Machine-learning estimates, not calculations

Q: What does estimated r²SCAN+rVV10 give for a Fd-3m LiZn (110)/Pnnm CrB4 (100) junction?
A: The interfacial work of separation is 3.09 J m⁻².

Q: What does estimated r²SCAN+rVV10 give for a P63/mmc Zn (10-10)/F-43m CdTe (100) junction (remark: this method failed a lab check: work of separation)?
A: The interfacial work of separation is 0.53 J m⁻².